A fitted model's guesses for known or invented materials (not first-principles results)

Calculations on Y2PtAuC (space group No. 123) with ML-DFT-HSE06 yield an estimated bandgap energy of 0.0 eV. With ML-HSE06+SOC, we obtain for Hg0.375Cd0.5Mg0.125S0.1875Se0.25Te0.5625/Hg0.375Cd0.625Se on GaAs(001) (remark: this method failed a lab check) an Ev(Hg0.375Cd0.5Mg0.125S0.1875Se0.25Te0.5625) - Ev(Hg0.375Cd0.625Se) of 0.5 eV. With ML-HSE06+SOC, we obtain for the interface of Al0.6875In0.3125P with GaP0.125As0.875, coherently strained to (001)-oriented GaAs (remark: this method failed a lab check) an Ec(GaAs0.875P0.125) - Ec(In0.3125Al0.6875P) of 0.1 eV. Calculations on SrCa2Se3 (space group P-3m1) with ML-r2SCAN+rVV10 yield an effective mass of a hole (m*h) of 0.7 m0. With an ML model of the study of a defect (r2SCAN, against HSE06's band edges), we obtain for H_{i} in ZnBe4O5 (space group No. 82) (remark: further charges may be stable) an E_form (mid-gap Fermi level, growth conditions favoring the defect) of 2.5 eV. With ML-DFT-r2SCAN, we obtain for AgCuB2Se4 (space group No. 82) a formation energy per atom of -0.1 eV per atom. With ML-r2SCAN+rVV10, we obtain for a film of orthorhombic SrHfO3(001) on tetragonal CuGaS2(110) (remark: this method failed a lab check) a work of separation per unit area of 1.3 J m⁻². With ML-DFT-r2SCAN, we obtain for ordered ZnIn0.5Ga2.5 (space group No. 71) a bare plasma frequency ωpl of 7.9 eV.